ML estimates (not first-principles results).

Compound, Theory, Remark, Formation energy E_f [eV per atom]
amorphous Ti57Bi43 oxide, ML-r2SCAN+rVV10, a learned potential made the glass, -2.6
amorphous Ga11P71Ta18, ML-r²SCAN, a learned potential made the glass, -0.3
amorphous Sr0.92Ba0.08O, ML-r2SCAN+rVV10, a learned potential made the glass, -2.8
Cu78P5Ta17 glass, ML-r²SCAN, a learned potential made the glass, 0.1
Co19Ni64Zr17 glass, ML-r²SCAN, a learned potential made the glass, -0.1
amorphous P7Sb27Te66, ML-r2SCAN+rVV10, a learned potential made the glass, 0.0
amorphous Ge19In22S59, ML-r2SCAN+rVV10, a learned potential made the glass, -0.4
amorphous As21Li41Se38, ML-r2SCAN+rVV10, a learned potential made the glass, -0.7